Machine-learning estimates, not calculations

Calculations on B on Ge's site next to W on Ge's site in zinc-blende SiGe (space group F-43m) (an ordered alloy) with ML-estimated HSE06 yield a binding energy with pair and constituents neutral of 1.04 eV.
Calculations on the Fe_Y-Si_Y pair in bixbyite Y2O3 with ML-predicted HSE06 yield a reaction energy gain for Fe_Y(+1) + Si_Y(+2) → Fe_Y–Si_Y(+3) of 0.22 eV.